Estimates, from a fitted model

# ML-estimated lattice parameter [Å]; ML-estimated heat of formation [eV/atom]; ML-estimated hardness [HV]; ML-estimated total thermal conductivity [W m⁻¹ K⁻¹]
Yb2SbAs (P63/mmc, No. 194) | 4.972, -1.2, 320, 2.84
Ge4Ni6Sc (R-3m, No. 166) | 6.72, -0.50, 729, 11.0
Cu3FeRhO6 (R-3c, No. 167) | 6.68, -1.0, 681, 4.19
Ca2FeI2O2 (I4/mmm) | 4.019, -2.2, 280, 2.47
Zn4N6O19 (P3, No. 143) | 7.55, -0.70, 110, 1.78
Li2ZnP2O7 (P-421m, No. 113) | 8.03, -2.5, 506, 2.29
NaSrTeF (P4/nmm, No. 129) | 4.519, -2.5, 150, 1.86
Ca0.8Eu0.2 (Fm-3m, No. 225) | 8.47, -0.07, 38, 18.5